None of the values below was calculated or measured; each is a machine-learned estimate of what the named method would yield. Some random noise has been added.

The ML-estimated r2SCAN data give the work of separation (relaxed separated slabs minus the joined interface, per unit area, with the impurity on its preferred side) for AlF$_3$ (11$\bar{2}$0) (rhombohedral trifluoride type) coated with Zn (0001), with B at a dose of 3.6e14 cm^-2 at the boundary (remark: not checked against measurements) as 0.24 J m-2.
At the ML-estimated HSE06 level, the Eb for neutral pair from neutral constituents (energy cost of separating the pair) for a Pt_i-Zn_i pair in cubic BAs (F-43m, #216) is 1.4 eV.
The best-site segregation energy for an interstitial Nb atom sitting between the TiCu$_2$Al film and the Si (110) surface (remark: an idealized interface), according to ML-estimated r2SCAN, is about -1.8 eV.
Here the work of adhesion (energy per area to part the interface into relaxed surfaces, leaving the impurity where the energy is lower) for the Bi (0001)/NiSi$_2$ (110) (fluorite type) interface with F impurities at 7.3e14 cm⁻² (remark: not checked against measurements) is given by ML-estimated r2SCAN as about 0.25 J m-2.
Within the ML-estimated r2SCAN approximation, the bulk-to-interface transfer energy (dopant energy at the best interface site minus that in the semiconductor) for an extra Ru atom between lattice sites placed at the W$_5$Si$_3$-on-Si (111) interface (remark: an idealized interface) takes the value about -3.2 eV.
The ML-estimated r2SCAN functional places the bulk-to-interface transfer energy (dopant energy at the best interface site minus that in the semiconductor) for an interface between WGe$_2$ and Si (001) containing the S-on-Si substitution (remark: an idealized interface) at about -1.78 eV.
[ML-estimated r2SCAN] The work of separation (relaxed, with the impurity staying on whichever surface gives the lower energy) for a layer of Bi (0001) on a substrate of Pd$_2$Si (0001) (Fe2P type) with O at a dose of 1.4e15 cm^-2 sandwiched between them (remark: not checked against measurements) is 0.7 J m-2.
Based on ML-estimated HSE06, the interstitial trapping energy (energy before capture minus energy after, neutral charge states throughout) for one Zr atom in an interstitial position held at the Se4V cluster in diamond cubic elemental silicon is estimated at 1.2 eV.
The ML-estimated HSE06 value of the incremental interstitial binding energy for the Hf interstitial added to the vacancy-dopant cluster NV in diamond-cubic germanium (remark: all defects neutral) is 4.8 eV.
For the carbon-tungsten pair (C(Ge)–W(Ge)) in Ge (germanium), the ML-estimated HSE06 binding energy of the complex for neutral defects (energy released on pairing) is 1.19 eV.
